Estimates, from a fitted model

compound | ML-estimated band gap [electron volts]
TiCdCoHgSe5, 1.00
HoCo0.7Mn0.3O3, 1.33
Cu0.16Li0.84GaO2, 3.10
KSmGe0.5Si0.5Se4, 2.34
Ba1.92Sr0.08CdWO6, 3.56
TbErMn3O9, 1.62
Mg0.1Zn2.9P2, 1.45
B2N4Sr3, 3.49
Li2Ga2Sb2O7, 3.89
EuP0.95Te0.05S3, 2.36
KHoSe2, 3.17
CdSiAg2Se4, 2.01
La5TiAs3O17, 3.76
Mg5B3S9F, 3.58
Tl1.96Cs0.04Hg2PdCl8, 2.47
Na3InSe3 [P21/c], 2.44
Dy1.4Ho0.6S3, 2.28
Cu2ZnSn0.1Si0.9S4, 2.70
K4Be3Se0.03S4.97, 3.84
Sc2HgSe4, 1.01
YLiS2, 3.60
RbScW3O11, 3.64
RhSbS4, 1.23
Ca2.8Cr0.2B2N4, 3.05